compound & space group & system & method & remark & result \\
\hline
Si2Co3Ag3 & Pmmm & - & ML-DFT-r2SCAN & - & shear modulus of elasticity 55 GPa \\
LiB5O7(OH)2 & P21/c & (111) surface & ML-r²SCAN+rVV10 & - & surface energy γ 0.52 J m-2 \\
HgSe/CdSe0.5625Te0.4375 on CdTe(110) & - & - & ML-HSE06+SOC & this method failed a lab check & conduction band discontinuity ΔE_c (positive if higher in CdSe0.5625Te0.4375) 1.14 eV \\
monolayer MoSSe (Se side down) on Mg(0001) & - & - & ML-r²SCAN+rVV10 with HSE06 band edges & this method failed a lab check & Schottky barrier height for electrons 0.59 eV \\
Ba11As4Se5 & Cc & - & ML-r²SCAN+rVV10 & - & predicted energy band gap 1.41 eV \\
amorphous Si44Ni30Al26 oxide & - & - & ML-r²SCAN+rVV10 & a learned potential made the glass & elastic modulus (E) 86 GPa \\
CsGaPo2 & I4/mcm & 300 K & ML-DFT-r2SCAN & - & lattice thermal conductivity without isotope scattering 1.01 W/(m·K) \\
calcium orthovanadate & Cmce & - & ML-DFT-r2SCAN & - & isotopically pure average lattice thermal conductivity at 300 K (r2SCAN, BTE) 3.00 W/(m·K) \\
melt-quenched amorphous Ge29Sb26Te37S8 (at.%) & - & - & ML-r²SCAN+D3 & a learned potential made the glass & predicted band gap (tail states excluded) 1.00 eV \\
amorphous Hf67Te33 oxide & - & - & ML-r²SCAN+rVV10 & a learned potential made the glass & density ρ 7.75 g/cm³ \\
C14H15F3 & Cc & - & ML-r²SCAN+rVV10 & - & predicted energy band gap 3.93 eV \\
amorphous Si85B8Ba7 oxynitride with 12% N & - & - & ML-r²SCAN+rVV10 & a learned potential made the glass & density ρ 2.58 g/cm³ \\
HfVO4 & C2/m & - & ML-r²SCAN+U & - & shear modulus of elasticity 54 GPa \\
β-(AlxGa1−x)2O3 (x = 0.625)/β-Ga2O3 heterojunction, strained to β-Al0.25In0.25Ga1.5O3 (−201) & - & - & an ML model of a dielectric-dependent hybrid+SOC & this method failed a lab check & valence band discontinuity ΔE_v (positive if higher in β-Al1.25Ga0.75O3) -0.24 eV \\
RhGe/Ga2AsP(001) & - & - & ML-DFT-r2SCAN & - & interfacial energy per unit area (γ_int) 1.02 J m-2 \\
KNd2RuO6 & Pm & - & ML-DFT-r2SCAN & without LO-TO splitting & ω_max(Γ) 723 1/cm \\
melt-quenched amorphous (La2O3)0.596(B2O3)0.239(TiO2)0.165 & - & - & ML-r²SCAN+rVV10 & a learned potential made the glass & E_form -3.48 eV per atom \\
(001) Ti3Ta2MoB4 surface & P2/m & - & an ML model of the study of adsorption in HSE06+D4 (starting from r²SCAN's structures) & - & E_ads of HCOO (HSE06+D4) -3.88 eV \\
LaZn4NiIr2Pt6 & P21/m & - & ML-DFT-r2SCAN & - & bulk modulus B 189 GPa \\
RbSbO2 & C2/c & - & ML-DFT-r2SCAN & - & shear modulus of elasticity 15.3 GPa \\
CsYHf2O6 & P-4 & (101) surface & ML-DFT-r2SCAN & - & valence band maximum below the vacuum level 5.11 eV \\
TiCo3Ge2 & Pca21 & - & ML-DFT-r2SCAN & - & shear modulus of elasticity 83 GPa \\
SrSc7Mn7TiO22 & Cm & - & ML-DFT-HSE06 & - & predicted energy band gap 1.65 eV \\
ordered GaSb0.75As0.25 & P-43m & substitutional S on the As site (SAs) & ML-DD-RSH-CAM & further charges may be stable & ε(0/−) − E_v 0.71 eV \\